ML-r2SCAN meta-GGA gives silicon-boron-hydrogen glass (7 at.% Si, 71 at.% B and 22 at.% H, 1.875 g/cm3) (remark: a learned potential made the glass) a zero-frequency dielectric constant of 10.9.

ML-r2SCAN meta-GGA gives the (10-1) surface of Ti6Sr2C (space group C2/c) a surface energy of 0.95 J/m².

ML-DFT (PBEsol) gives the (1 0 0) surface of Ta₅Te₄ (tantalum telluride) (space group I4/m, tetragonal) a workfunction of 3.92 eV.

ML-r2SCAN meta-GGA predicts that CsF₆HPd (space group P3m1, trigonal) has a hole effective mass mh* of 15.9 m_e.

ML-r2SCAN meta-GGA predicts that a single indium impurity atom in W has a solution enthalpy referenced to the pure solute element of 1.98 eV.

ML-r2SCAN+U on a learned potential's paths predicts that Y vacancy hopping in Y₂CoPtO₆ (yttrium cobalt platinum oxide) (space group P2₁/c, monoclinic) (ion charge: 3, path: the easiest) has a migration barrier Em of 2.75 eV.

an ML model of a dielectric-dependent hybrid + SOC gives LaAl0.5Y0.5O3/SrTiO3 on Sr0.5Pb0.5Zr0.25Hf0.75O3(001) (remark: this method failed a lab check) a band offset VBM(LaAl₀.₅Y₀.₅O₃) − VBM(SrTiO₃) of -0.48 eV.

ML-r2SCAN meta-GGA gives Hf₀.₇₂Si₀.₁₉Sr₀.₀₉O₁.₉₁ glass (remark: a learned potential made the glass) a zero-frequency dielectric constant of 14.6.

ML-r2SCAN+rVV10 with HSE06 band edges predicts that trigonal SrMg₂Sb₂(0001) on a ZnCu₂O₂(100) [I4₁/amd] substrate has a band offset VBM(SrMg₂Sb₂) − VBM(ZnCu₂O₂) of 1.03 eV.

ML-r2SCAN+rVV10 predicts that monoclinic AlNbO₄(001) on a tetragonal MoSi₂(110) substrate, lattice match 4 (remark: this method failed a lab check) has a separation work of 1.09 J/m².

ML-HSE06 hybrid DFT gives Sc6GaBiSb6 (space group R-3) an estimated bandgap energy of 0.00 eV.

ML-r2SCAN+rVV10 gives a (011̄5)-oriented B₂O₆Tl₂Zr surface (space group R3̄m, rhombohedral) an ionization potential of 5.65 eV.

ML-DFT (PBEsol) gives a (202̄1)-oriented intermetallic YAlZn₄ surface (space group P6̄m2, hexagonal) a surface energy of 1.30 J/m².

ML-r2SCAN+rVV10 gives Nd3Au3Bi2 (space group R-3m) a K0 of 77 GPa.

ML-r2SCAN with HSE06's shift gives amorphous Ca63Si37 oxynitride with 50% N (remark: a learned potential made the glass; this method failed a lab check) an estimated optical band gap Eg from the Tauc plot of 3.87 eV.

ML-r2SCAN+rVV10 gives C₁₇H₁₇ClO₂ (space group P1̄, triclinic) a formation enthalpy of -0.14 eV atom⁻¹.